Surrogate-model predictions

SrPd5 (10-10) on an In (110) substrate
functional: ML-predicted r2SCAN+rVV10
interfacial work of separation: 3.4 J/m^2

MgSe (100) on a BaZrO3 (110) substrate
functional: ML-predicted r2SCAN+rVV10
interfacial work of separation: 0.9 J/m^2

YZn (111) on a Mo (111) substrate
functional: ML-predicted r2SCAN+rVV10
interfacial work of separation: 3.5 J/m^2

Ni3Ge (111) on a Co2FeSi (111) substrate
functional: ML-predicted r2SCAN+rVV10
interfacial work of separation: 4.1 J/m^2

CoSn2 (110) on a Ti (10-10) substrate
functional: ML-predicted r2SCAN+rVV10
interfacial work of separation: 3.8 J/m^2

P6/mmm TaB2(0001) on F-43m GaAs(111)B
functional: ML-predicted r2SCAN+rVV10
remark: this method failed a lab check: work of separation
interfacial work of separation: 3.4 J/m^2

Ti3AlC (100) on a SiSe2 (010) substrate
functional: ML-predicted r2SCAN+rVV10
remark: this method failed a lab check: work of separation
interfacial work of separation: 2.1 J/m^2

AgBr (100) on a ScN (100) substrate
functional: ML-predicted r2SCAN+rVV10
interfacial work of separation: 0.7 J/m^2

PtCoO2 (0001) on a Bi2Ru2O7 (111) substrate
functional: ML-predicted r2SCAN+rVV10
interfacial work of separation: 3.6 J/m^2

MnSb (10-11) on a CuAu (110) substrate
functional: ML-predicted r2SCAN+rVV10
interfacial work of separation: 2.2 J/m^2

Cu2ZnSnSe4 (001) on a Cu2ZnGeSe4 (001) substrate
functional: ML-predicted r2SCAN+rVV10
interfacial work of separation: 1 J/m^2

Sc3InN (111) on an YMg (110) substrate
functional: ML-predicted r2SCAN+rVV10
interfacial work of separation: 2.7 J/m^2

ThOTe (001) on a ZnAl2O4 (100) substrate
functional: ML-predicted r2SCAN+rVV10
interfacial work of separation: 1.3 J/m^2

ScGe (111) on a LaP (100) substrate
functional: ML-predicted r2SCAN+rVV10
remark: this method failed a lab check: work of separation
interfacial work of separation: 1.3 J/m^2

NiAl (110)/diamond-structured C (111) interface
functional: ML-predicted r2SCAN+rVV10
remark: this method failed its lab check
interfacial work of separation: 1.2 J/m^2

F-43m BN(110) on C2/m SrBi2O4(100)
functional: ML-predicted r2SCAN+rVV10
interfacial work of separation: 0.8 J/m^2